Rough figures, taken from calculations and perturbed at random

polar orthorhombic HfO2 [Pca21], Si_Hf-Sr_Hf pair
functional: approximate HSE06
remark: the host may rearrange around Si_Hf–Sr_Hf(0); the host may rearrange around Sr_Hf(+2)
pair binding energy for a Fermi level at the host's own trapped hole's level: 0.49 eV

GeO2 [P3121], migration of interstitial Ti, α-quartz, charge +2
functional: approximate r2SCAN
remark: At the highest saddle the closed shell isn't the lowest electronic state
diffusion barrier (in all three dimensions): 2.17 eV